Estimated by a model fitted to DFT

Q: What does ML-r2SCAN+rVV10 give for P21/c HfO2(10-1) on P-3m1 CaCd2P2(10-11)?
A: The work of separation is 0.98 J/m².

Task: estimate the ML-r2SCAN+rVV10 result for the hexagonal Zn(0001)/orthorhombic Ir3Si4(100) interface.
Answer: work of separation 2.09 J/m²

Task: estimate the ML-r2SCAN+rVV10 result for the orthorhombic SrZnO2(101)/tetragonal HgCdTe2(001) [zincblende (100)] interface.
Answer: work of separation 0.63 J/m²

Q: What does ML-r2SCAN+rVV10 give for the cubic SrS(100)/tetragonal ZrO2(100) interface?
A: The work of separation is 0.7 J/m².

Q: What does ML-r2SCAN+rVV10 give for the hexagonal Ni3N(0001)/rhombohedral MoB2(10-14) interface?
A: The work of separation is 4.2 J/m².

Q: What does ML-r2SCAN+rVV10 give for the hexagonal Co(10-10)/orthorhombic CuSbS2(001) interface (remark: this method failed a lab check: work of separation)?
A: The work of separation is 1.99 J/m².

Q: What does ML-r2SCAN+rVV10 give for La(001) on Sr-ended SrHfO3(010) (orthorhombic perovskite structure) (remark: this method failed a lab check: a work of adhesion's change between two substrates)?
A: The work of separation is 1.2 J/m².

Task: estimate the ML-r2SCAN+rVV10 result for the hexagonal TaGe2(0001)/rhombohedral CaCN2(11-20) interface (remark: this method failed a lab check: work of separation).
Answer: work of separation 1.32 J/m²